README: all listed values are machine-learned estimates of what the stated method would give and should not be cited as calculations or measurements. Some random noise has been added.

The ML-HSE06 result for the total binding energy (energy released on assembling the neutral cluster from isolated neutral defects) of a single P2V defect in Ge is 3.2 eV.
In this work, the total binding energy (neutral cluster relative to all its separate neutral parts, positive if bound) for a monovacancy with three Al and one Zn substituted in its first shell in Si at the ML-HSE06 level is about 5.22 eV.
The ML-HSE06 result for the pairing energy (isolated neutral defects minus neutral pair, positive if bound) of the nearest-neighbour pair of substitutional La on the Si site and interstitial W in SiGe, ordered as zinc blende (the real alloy is random) is 2.1 eV.
Next is the Bi_Ge substitutional defect adjacent to an extra C atom between lattice sites in germanium, where ML-HSE06 puts the binding energy (neutral pair relative to its separate neutral parts, positive if bound) at 0.95 eV.
